Estimated by a model fitted to DFT

At the ML-estimated r²SCAN+rVV10 level, a film of B₁₃C₂(0001) on LaPt₂(111) shows a work per unit area to separate the interface into two free surfaces of 4.16 J/m^2.
According to ML-estimated r²SCAN+rVV10, a film of K(110) on NiGe(011) (remark: this method has passed no lab check, and failed one on pairs that react) has a reversible work per unit area to separate the interface into two free surfaces of 1.23 J/m^2.
According to ML-estimated r²SCAN+rVV10, a film of GdAlO₃(001) on Xe(100) has a work per unit area to separate the interface into two free surfaces of 0.18 J/m^2.
At the ML-estimated r²SCAN+rVV10 level, a film of BAs(110) on TlI(010) shows a work per unit area to separate the interface into two free surfaces of 0.33 J/m^2.
At the ML-estimated r²SCAN+rVV10 level, R-3m Y2C(0001) on R-3m NaN3(11-20) (remark: this method failed a lab check: work of separation) shows a work per unit area to separate the interface into two free surfaces of 0.72 J/m^2.
At the ML-estimated r²SCAN+rVV10 level, Fm-3m SrTe(100) on I41/a SrWO4(001) shows a work per unit area to separate the interface into two free surfaces of 0.49 J/m^2.
At the ML-estimated r²SCAN+rVV10 level, a film of LiPd(101̄1) on Pb(111) shows a work per unit area to separate the interface into two free surfaces of 1.65 J/m^2.
At the ML-estimated r²SCAN+rVV10 level, a film of CuSe₂(010) on ZrTe(112̄0) shows a work per unit area to separate the interface into two free surfaces of 1.7 J/m^2.
According to ML-estimated r²SCAN+rVV10, a film of cubic La(111) on Mo₃B₂(110) has a work per unit area to separate the interface into two free surfaces of 3.65 J/m^2.
According to ML-estimated r²SCAN+rVV10, a film of TiAl(101) on Sc₂O₃(110) (remark: this method failed a lab check: a work of adhesion's change between two substrates) has a reversible work per unit area to separate the interface into two free surfaces of 1.58 J/m^2.
According to ML-estimated r²SCAN+rVV10, Fd-3m LuRh2(100) on Cmce Ta3I7(001) (remark: this method failed a lab check: work of separation) has a work per unit area to separate the interface into two free surfaces of 0.94 J/m^2.
At the ML-estimated r²SCAN+rVV10 level, F-43m InAs(110) on C2/c SrSiO3(11-1) shows a work per unit area to separate the interface into two free surfaces of 0.63 J/m^2.
At the ML-estimated r²SCAN+rVV10 level, Fd-3m LaRu2(111) on P21/c MoO2(100) shows a work per unit area to separate the interface into two free surfaces of 2.1 J/m^2.
At the ML-estimated r²SCAN+rVV10 level, Pm-3m Ni3Si(111) on P63/mmc Li3P(10-10) (remark: this method failed a lab check: work of separation) shows a work per unit area to separate the interface into two free surfaces of 1.45 J/m^2.
At the ML-estimated r²SCAN+rVV10 level, a film of CsCuO(110) on Ho₂O₂Se(011̄1) shows a work per unit area to separate the interface into two free surfaces of 0.39 J/m^2.
According to ML-estimated r²SCAN+rVV10, Li(110) on MoSi-ended Mo3Si(001) (A15 structure) (remark: this method has passed no lab check, and failed one on pairs that react) has a reversible work per unit area to separate the interface into two free surfaces of 2.12 J/m^2.
At the ML-estimated r²SCAN+rVV10 level, a film of Dy(0001) on MoP(101̄1) shows a work per unit area to separate the interface into two free surfaces of 3.72 J/m^2.
According to ML-estimated r²SCAN+rVV10, a film of DyH₂(111) on AcOBr(001) (remark: this method failed a lab check: work of separation) has a work per unit area to separate the interface into two free surfaces of 0.36 J/m^2.
At the ML-estimated r²SCAN+rVV10 level, a film of LiCoO₂(101̄4) on cubic CsPbBr₃(110) shows a work per unit area to separate the interface into two free surfaces of 0.42 J/m^2.
At the ML-estimated r²SCAN+rVV10 level, a film of ZnPdF₆(011̄2) on BeO(0001)A shows a work per unit area to separate the interface into two free surfaces of 0.87 J/m^2.
According to ML-estimated r²SCAN+rVV10, I4/mcm Pt3Ge(211) on Pm-3m HfRu(110) has a work per unit area to separate the interface into two free surfaces of 4.53 J/m^2.
At the ML-estimated r²SCAN+rVV10 level, a film of BaSnO₃(110) on Mg₂Sn(110) shows a work per unit area to separate the interface into two free surfaces of 1.91 J/m^2.
At the ML-estimated r²SCAN+rVV10 level, Fd-3m PrPt2(110) on Fm-3m Na2O(110) (remark: this method failed a lab check: work of separation) shows a work per unit area to separate the interface into two free surfaces of 1.87 J/m^2.
According to ML-estimated r²SCAN+rVV10, a film of Pr₂O₂Te(103) on ZnSe₂(110) has a work per unit area to separate the interface into two free surfaces of 0.97 J/m^2.